Surrogate-model predictions

Calculations on O on the Ti site paired with a Ti vacancy in C54 TiSi2 with estimated r2SCAN yield a migration barrier of 4 eV.

With estimated HSE06, we obtain for Mg on Al's site next to Sn on Al's site in θ-Al2O3 (remark: shallow levels aren't counted) a (0/-2) level measured from the valence band maximum of 5.58 eV.

With ML-predicted HSE06, we obtain for the In_Hf-Fe_i pair in monoclinic HfO2 a binding energy (attraction positive) for In_Hf(-1) + Fe_i(+3) → In_Hf–Fe_i(+2) of 1.11 eV.

Calculations on a complex of Ag occupying one Zr site and Ga occupying one Zr site at nearest-neighbour separation in monoclinic ZrO2 (P21/c) with surrogate HSE06 yield a pair binding energy (Ag_Zr(-3) + Ga_Zr(-1) → Ag_Zr–Ga_Zr(-4)) of -0.17 eV.

Calculations on diffusing Al interstitials, q = -1 in BN (zinc-blende) with ML-estimated HSE06 yield a migration barrier of 2.74 eV.

Calculations on interstitial Li and substitutional P on the Si site side by side in α-quartz SiO2 with estimated HSE06 yield a binding energy (Fermi level at the conduction band's bottom) of 0.44 eV.

Calculations on a single N interstitial in the first coordination shell of Mg at a site normally held by C in cubic diamond (C) with surrogate HSE06 yield a pair binding energy at total charge 0 of 4.26 eV.

With surrogate HSE06, we obtain for the nearest-neighbour pair of substitutional Ga on the Hf site and a single B atom replacing Zr in Hf0.5Zr0.5O2 in hafnia's polar orthorhombic form, with Hf and Zr in alternate (001) planes (remark: shallow levels aren't counted) a 0/-2 ionization level above the VBM of 1.4 eV.

With ML-predicted HSE06, we obtain for the Al_C-O_i pair in zinc-blende SiC (remark: shallow levels aren't counted) a ε(+3/+2) referenced to the valence band edge of 0.25 eV.

With estimated r2SCAN, we obtain for Br on interstitial sites in charge state +3 in CdTe (F-43m) (zinc-blende) a diffusion barrier of 0.91 eV.

Calculations on arsenic at an oxygen site next to substitutional gallium on the germanium sublattice in rutile GeO2 with surrogate HSE06 yield an energy gain upon As_O(+1) + Ga_Ge(-1) → As_O–Ga_Ge(0) of 0.59 eV.

With ML-HSE06, we obtain for chlorine in place of one silicon atom paired with a Zn_Si substitution in diamond cubic Si (Fd-3m) a complex binding energy, Cl_Si(+2) + Zn_Si(-1) → Cl_Si–Zn_Si(+1) of 3.21 eV.

With ML-predicted HSE06, we obtain for a C_O substitution next to W in place of one Be atom in alpha-BeO an equilibrium binding energy at mid-gap of 5.07 eV.

With ML-estimated HSE06, we obtain for Bi on interstitial sites, q = -1 in WSe2 (bulk 2H) a diffusion barrier of 1.37 eV.

Calculations on N on O's site next to interstitial C in cuprite Cu2O with ML-estimated HSE06 (remark: shallow levels aren't counted) yield a 0/-1 thermodynamic level (from VBM) of 1.69 eV.

Calculations on the first-neighbour pair formed by S substituting for N and Cu at an interstitial site in hexagonal GaN with ML-predicted HSE06 yield an association energy for S_N(+1) + Cu_i(-1) → S_N–Cu_i(0) of 0.81 eV.

With estimated HSE06, we obtain for In on the Sc sublattice next to F at a site normally held by O in bixbyite Sc2O3 a binding energy of the pair in charge state +1 of 0.08 eV.

With ML-HSE06, we obtain for the first-neighbour pair formed by one Sn atom in place of a host Zn atom and one Mn atom in an interstitial position in crystalline InGaZnO4, with Ga and Zn ordered in rows (remark: shallow levels aren't counted) a +5/+4 thermodynamic level below the CBM of 2.5 eV.

Calculations on the Ca_Si-S_O complex in orthorhombic Si2N2O with ML-estimated HSE06 yield a binding energy of the -1 complex of 1.56 eV.

With ML-HSE06, we obtain for N migration by the interstitial mechanism in ZnO (P63mc) (wurtzite, charge +3) a diffusion barrier of 1.55 eV.

With ML-HSE06, we obtain for iron replacing a silicon atom next to magnesium on the silicon site in β-Si3N4 a binding energy (attraction positive) for Fe_Si(-2) + Mg_Si(-2) → Fe_Si–Mg_Si(-4) of -1.99 eV.

Calculations on substitutional F on the Si site adjacent to the Ba-on-Ge substitution in zinc-blende SiGe (F-43m) (an ordered alloy) with ML-estimated HSE06 yield a E_B (neutral) of 3.02 eV.

Calculations on the Be_Ca-F_i complex in fluorite CaF2 with ML-HSE06 yield a binding energy of the 0 complex of 0.76 eV.

Calculations on the Cl_As substitutional defect adjacent to one Sn atom in place of a host Ga atom in In0.5Ga0.5As, with In and Ga in alternate (001) planes (the real alloy is mostly random) with ML-estimated HSE06 (remark: shallow levels aren't counted) yield a transition level for +2/+1 relative to the VBM of 0.02 eV.

Calculations on the 1NN complex of Sc substituting for Al with substitutional Nb on the Al site in w-AlN with surrogate HSE06 yield a complex binding energy for total charge 0 of 0.31 eV.

With ML-predicted HSE06, we obtain for F replacing an O atom paired with a Si_Sn substitution in litharge-type SnO a neutral-state association energy of 0.08 eV.

Calculations on the 1NN complex of Mo occupying one Ga site with Re on the Ga sublattice in zinc-blende GaP with estimated HSE06 (remark: shallow levels aren't counted) yield a ε(+2/+1) − E_V of 0.55 eV.

Calculations on the Ge-on-Mg substitution with Sc substituting for Mg as its nearest neighbour in MgO (Fm-3m) with ML-predicted HSE06 yield a binding energy, neutral complex from neutral partners of 0.86 eV.

Calculations on the Be_Mo-Ca_Mo pair in molybdenite (MoS2) (P63/mmc) with ML-predicted HSE06 (remark: shallow levels aren't counted) yield an energy of the -2/-3 transition above the valence band top of 1.2 eV.

With estimated HSE06, we obtain for a Cl_i interstitial beside Al on the Ti site in anatase TiO2 (I41/amd) a neutral complex dissociation energy of 2.47 eV.

Calculations on S(Ir) diffusing via V(Ir) in Ir (Fm-3m) (fcc) with ML-predicted r2SCAN yield a long-range migration barrier of 1.64 eV.

With surrogate HSE06, we obtain for Cl on O's site next to Cl on O's site in bixbyite In2O3 a pair binding energy (Cl_O(+1) + Cl_O(+1) → Cl_O–Cl_O(+2)) of -0.29 eV.